Surrogate-model predictions

Calculations on the In-Mg pair (In(Si)–Mg(Si)) in 4H-SiC with estimated HSE06 yield a binding energy (positive if they attract) (In_Si(-1) + Mg_Si(-2) → In_Si–Mg_Si(-3)) of -0.96 eV.
Calculations on F on O's site next to interstitial Ga in beta-Ga2O3 [C2/m] with ML-estimated HSE06 (remark: shallow levels aren't counted) yield a transition level above valence band (+4/+2) of 3.04 eV.
With estimated r²SCAN, we obtain for Hf-vacancy-assisted migration of Hf-site Cd in HfO₂ [Pca2₁] (polar orthorhombic, q=-6) a migration barrier of 2.34 eV.
With surrogate r²SCAN, we obtain for Si-vacancy-assisted migration of Si-site Zr in Si [Fd3̄m] (diamond-cubic, q=+1) a migration barrier of 2.43 eV.